Machine-learning estimates, not calculations

## alpha-quartz silicon dioxide in P3_221, Hf_Si-As_Si
ML-predicted HSE06 hybrid DFT results
remark: shallow levels aren't counted
transition level above valence band (+1/-1): 4.12 eV

## zinc-blende cadmium telluride, vanadium interstitial paired with the Cu interstitial
surrogate HSE06 hybrid DFT results
remark: shallow levels aren't counted
transition level above valence band (+2/+1): 1.1 eV

## HfZrO4 in Pc, C on O's site next to Cu on Zr's site, an ordered alloy
surrogate HSE06 hybrid DFT results
remark: shallow levels aren't counted
transition level above valence band (+4/+3): 2.26 eV

## wurtzite gallium(III) nitride in P6_3mc, Li_i-H_i
estimated HSE06 hybrid DFT results
remark: shallow levels aren't counted
transition level above valence band (+2/0): 2.21 eV

## baddeleyite-type hafnium dioxide, Sr_Hf-P_O
estimated HSE06 hybrid DFT results
remark: shallow levels aren't counted
transition level above valence band (-1/-3): 3.24 eV

## HfSiO4 in I41/amd, C on O's site next to La on Hf's site
estimated HSE06 hybrid DFT results
remark: shallow levels aren't counted
transition level above valence band (-1/-2): 4.17 eV

## sinoite (disilicon dinitride oxide), S_N-F_O
surrogate HSE06 hybrid DFT results
remark: shallow levels aren't counted
transition level above valence band (+2/0): 2.92 eV

## 2H-MoS2 in P63/mmc, Be on Mo's site next to O on S's site
ML-HSE06 hybrid DFT results
remark: shallow levels aren't counted
transition level above valence band (-2/-3): 1.12 eV

## sapphire (aluminium oxide), Sn_Al-N_O
surrogate HSE06 hybrid DFT results
remark: shallow levels aren't counted
transition level above valence band (+2/+1): 0.86 eV

## β-gallia, P_O-In_Ga
surrogate HSE06 hybrid DFT results
remark: shallow levels aren't counted
transition level above valence band (+1/-1): 2.6 eV

## wurtzite aluminum nitride, Ni_Al-Mn_Al
ML-estimated HSE06 hybrid DFT results
remark: shallow levels aren't counted
transition level above valence band (0/-1): 1.77 eV

## MgO in Fm-3m, Al on Mg's site next to Be on Mg's site
ML-estimated HSE06 hybrid DFT results
remark: shallow levels aren't counted
transition level above valence band (+2/+1): 0.08 eV